## C4 Ni13 Y4 (space group Cmmm), neutral vacancy on the Ni sublattice, Ni-rich
ML-r2SCAN results
formation energy: 1.0 eV

## Bi3 Ca1 Cr1 Pr1 (space group Imm2), neutral vacancy on the Bi sublattice, Bi-rich
ML-r2SCAN+rVV10 results
formation energy: 1.6 eV

## Ga4 Ge3 O14 Pd1 (space group R-3m), neutral vacancy on the O sublattice, O-rich
ML-r2SCAN results
formation energy: 2.5 eV

## lead(II) oxide (space group P63mc), neutral vacancy on the O sublattice, O-rich
ML-r2SCAN+rVV10 results
formation energy: 3.5 eV

## As1 V3 (space group Pm-3n), neutral vacancy on the vanadium sublattice, V-rich
ML-r2SCAN results
formation energy: 2.3 eV

## Bi3 Ir2 (space group Pmmn), neutral vacancy on the Bi sublattice, Bi-rich
ML-r2SCAN+rVV10 results
formation energy: 1.9 eV

## B2 N2 Sr1 (space group P4/mbm), neutral vacancy on the N sublattice, N-rich
ML-r2SCAN results
formation energy: 5.0 eV

## C2 Ga2 Hf1 (space group P21/m), neutral vacancy on the C sublattice, C-rich
ML-r2SCAN results
formation energy: 0.7 eV

## SrNiPdGa2 (space group I-4m2), neutral Ni vacancy, Ni-rich
ML-r2SCAN results
formation energy: 0.8 eV

## In2 S1 Se2 (space group I41md), neutral vacancy on the S sublattice, S-rich
ML-r2SCAN+rVV10 results
formation energy: 1.9 eV

## NbFeSb (space group F-43m), neutral Sb vacancy, Sb-rich
ML-r2SCAN results
formation energy: 5.6 eV

## Sr3Ni2Zn9 (space group Immm), neutral Sr vacancy, Sr-rich
ML-r2SCAN results
formation energy: 2.2 eV